# Approximate values from a learned model for real and hypothetical materials (not first-principles results)

crystal & space group & method & predicted band-gap energy [eV] \\
\hline
ScRhGe2 & Cmcm & ML-r2SCAN meta-GGA & 0.00 \\